Approximate values from a learned model for real and hypothetical materials (not calculations):

| formula | space group | theory | result |
|---|---|---|---|
| Li$_3$NaNi$_2$O$_4$ | Cc, No. 9 | ML-r2SCAN | ε$_∞$ 4.31 |
| Bi$_2$MoO$_8$Ti | I$\bar{4}$, No. 82 | ML-HSE06 | ε$_∞$ 5.63 |
| Ag$_4$Li$_2$Se$_8$TiTl$_6$ | I$\bar{4}$2m, No. 121 | ML-r2SCAN | r2SCAN-calculated ε$_{inf}$ 9.0 |
| LiGdSe2 | R-3m | ML-r2SCAN | ε$_∞$ 6.26 |
| Ba2NiAlN3 | Pca21 | ML-r2SCAN | r2SCAN-calculated ε$_{inf}$ 7.02 |
| BiInAl2S6 | C2/c | ML-HSEsol | ε$_∞$ 6.61 |
| Ba$_6$Bi$_2$PSb | P2$_1$/c, No. 14 | ML-r2SCAN | r2SCAN-calculated ε$_{inf}$ 8.4 |
| BCdNaS$_3$ | Cc, No. 9 | ML-r2SCAN | r2SCAN-calculated ε$_{inf}$ 4.39 |
| BaMgO$_2$ | I$\bar{4}$2d, No. 122 | ML-r2SCAN | r2SCAN-calculated ε$_{inf}$ 3.57 |
| Li$_2$O$_9$Sn$_4$ | P$\bar{3}$c1, No. 165 | ML-HSE06 | ε$_∞$ 3.70 |
| K$_2$O$_8$P$_2$RbYb | P$\bar{3}$m1, No. 164 | ML-r2SCAN and HSE06 | ε$_∞$ 2.54 |
| Ra(NO3)2 | Pa-3 | ML-r2SCAN | ε$_∞$ 2.54 |
| TlF$_3$ (thallium(III) fluoride) | P$\bar{3}$c1, No. 165 | ML-r2SCAN | ε$_∞$ 3.38 |
| GeSr3Mn4O12 | P-6m2 | ML-r2SCAN+U and HSE06 | ε$_∞$ 4.77 |
| Ag$_2$CrF$_{12}$ | P$\bar{4}$m2, No. 115 | ML-HSE06 | ε$_∞$ 3.04 |
| AlAs$_4$GaGeZn | Pc, No. 7 | ML-r2SCANh | ε$_∞$ 10.2 |
| H$_3$ISr$_2$ | P$\bar{3}$m1, No. 164 | ML-HSE06 | ε$_∞$ 4.14 |
| AsKO$_7$P$_2$ | C2/c, No. 15 | ML-HSE06, on the structure from r2SCAN | HSE06 electronic dielectric constant 2.53 |
| SrZnOPo | P63mc | ML-r2SCAN | r2SCAN-calculated ε$_{inf}$ 6.74 |
| Br$_7$Eu$_3$F$_3$K$_2$Zn | Pnma, No. 62 | ML-HSE06 | ε$_∞$ 2.96 |
| GaHg$_2$ISe$_3$ | Cm, No. 8 | ML-r2SCAN | r2SCAN-calculated ε$_{inf}$ 7.23 |
| MnMoTeO6 | P21212 | ML-HSE06, on the structure from r2SCAN+U+rVV10 | ε$_∞$ 4.44 |
| MgTiO$_3$ (magnesium titanate) | Pca2$_1$, No. 29 | ML-r2SCAN | ε$_∞$ 4.79 |
| Ba$_2$CaSrTe$_4$ | R$\bar{3}$m, No. 166 | ML-HSE06 | ε$_∞$ 5.42 |